Machine-learning estimates, not calculations

## diamond cubic Si, nearest-neighbor Bi_{Si}–Li_{i} pair
ML-HSE06 results
binding energy (positive if they attract) (Bi_Si(0) + Li_i(+1) → Bi_Si–Li_i(+1)): -0.03 eV

## zinc-blende GaSb [F-43m, cubic], nearest-neighbor C_{Ga}–Cu_{i} pair
ML-predicted HSE06 results
binding energy (positive if they attract) (between neutral defects): 0.95 eV

## wurtzite ZnO, nearest-neighbor Li_{Zn}–Cu_{i} pair
ML-estimated HSE06 results
binding energy (positive if they attract) (Fermi level at the conduction band's bottom): 1.06 eV

## 2H-WS2, nearest-neighbor Ge_{W}–Va_{W} pair
ML-HSE06 results
binding energy (positive if they attract) (Ge_W(0) + v_W(-1) → Ge_W–v_W(-1)): 0.68 eV

## bixbyite In2O3 [Ia-3, cubic], Si interstitial migration, +2 charge state
ML-estimated r2SCAN results
migration barrier: 1.6 eV

## ordered Hf0.5Zr0.5O2 [Pc, monoclinic], nearest-neighbor Y_{Zr}–Zn_{Zr} pair, modeled as an ordered alloy
estimated HSE06 results
binding energy (positive if they attract) (between neutral defects): 0.83 eV

## sphalerite ZnTe, nearest-neighbor O_{Te}–Sb_{Zn} pair
ML-HSE06 results
binding energy (positive if they attract) (O_Te(0) + Sb_Zn(-1) → O_Te–Sb_Zn(-1)): 0.6 eV

## α-SnO [P4/nmm], Be on Sn's site next to a vacancy of O
ML-estimated HSE06 results
binding energy (positive if they attract) (Be_Sn(0) + v_O(0) → Be_Sn–v_O(0)): 0.84 eV

## zinc-blende GaP [F-43m, cubic], vanadium interstitial migration, +1 charge state
ML-r2SCAN results
migration barrier: 1.07 eV

## hexagonal GaN, nearest-neighbor Mg_{Ga}–W_{Ga} pair
surrogate HSE06 results
remark: shallow levels aren't counted
transition level below conduction band (+2/+1): 1.56 eV

## monoclinic Ga2O3, nearest-neighbor Nb_{Ga}–Va_{O} pair
ML-predicted HSE06 results
binding energy (positive if they attract) (Nb_Ga(+2) + v_O(0) → Nb_Ga–v_O(+2)): -0.14 eV

## hexagonal La2O3 [P-3m1, trigonal], nearest-neighbor F_{O}–Sr_{La} pair
estimated HSE06 results
binding energy (positive if they attract) (between neutral defects): 4.8 eV

## bixbyite Sc2O3 [Ia-3, cubic], Sn interstitial migration, +2 charge state
surrogate HSE06 results
migration barrier: 1.68 eV

## Cu2O [Pn-3m], Ca on Cu's site next to Hf on Cu's site
ML-predicted HSE06 results
remark: shallow levels aren't counted
transition level above valence band (+1/0): 1.36 eV

## tetragonal rutile SnO2, nearest-neighbor Ga_{Sn}–Ni_{i} pair
surrogate HSE06 results
remark: shallow levels aren't counted
transition level above valence band (+2/+1): 0.54 eV

## theta-Al2O3 [C2/m, monoclinic], nearest-neighbor S_{O}–F_{i} pair
ML-HSE06 results
remark: shallow levels aren't counted
transition level above valence band (+1/-1): 2.58 eV

## polar orthorhombic HfO2 [Pca21, orthorhombic], nearest-neighbor C_{O}–Sn_{Hf} pair
ML-estimated HSE06 results
binding energy (positive if they attract) (between neutral defects): 0.95 eV

## β-Si3N4 [P63/m], C on N's site next to Cd on Si's site
estimated HSE06 results
remark: shallow levels aren't counted
transition level above valence band (-2/-3): 3.9 eV

## zinc-blende InP, nearest-neighbor C_{P}–Ge_{In} pair
surrogate HSE06 results
binding energy (positive if they attract) (C_P(-1) + Ge_In(+1) → C_P–Ge_In(0)): 0.47 eV

## diamond-cubic Ge, nearest-neighbor Cl_{Ge}–S_{Ge} pair
ML-predicted HSE06 results
binding energy (positive if they attract) (Cl_Ge(+2) + S_Ge(+1) → Cl_Ge–S_Ge(+3)): 2.07 eV

## rutile GeO2 [P42/mnm], Ga on Ge's site next to Sc on Ge's site
ML-estimated HSE06 results
binding energy (positive if they attract) (Ga_Ge(0) + Sc_Ge(0) → Ga_Ge–Sc_Ge(0)): 0.68 eV

## ZnGaInO4 [P2/m, monoclinic], nearest-neighbor Be_{In}–O_{Zn} pair, modeled as an ordered alloy
ML-HSE06 results
binding energy (positive if they attract) (Fermi level at mid-gap): 0.84 eV

## zinc-blende GaAs, nearest-neighbor Sn_{Ga}–W_{Ga} pair
surrogate HSE06 results
binding energy (positive if they attract) (Sn_Ga(+1) + W_Ga(+1) → Sn_Ga–W_Ga(+2)): -0.17 eV

## rock-salt MgO [Fm-3m, cubic], Br interstitial migration, +3 charge state
ML-predicted r2SCAN results
migration barrier: 2.29 eV